Machine-learning estimates, not calculations

When diffusion of interstitial Mn in 3C-silicon carbide (q = 0) is calculated with estimated DFT-r2SCAN, the migration barrier is 2.52 eV.